| Formula | Space group | Method | Cohesive energy Ec including the spin-orbit interaction [eV per atom] |
|---|---|---|---|
| lanthanum tin arsenide La12Sn3As | Pmmm | ML-r2SCAN meta-GGA | 4.3 |